Estimates from a network trained on simulations:

At the ML-r²SCAN+rVV10 with HSE06 band edges level, the 1L InSe/ZrSiSe interface (remark: this method failed a lab check) shows an electron barrier of 0.83 eV.

According to ML-r2SCAN, the (Cr_Sn + Sn_Cr) defect complex in SnCrRh$_2$ in Fm-3m (charge: 0) has an energy to exchange two nearby atoms of 1.03 eV.